Values estimated by a neural network

| Formula | Space group | Functional | Shear modulus [GPa] |
|---|---|---|---|
| ZnSiAg2Te2S2 | P-1 | ML-r2SCAN+rVV10 | 16 |
| BaAl2Te4 | I422 | ML-DFT (r2SCAN) | 15 |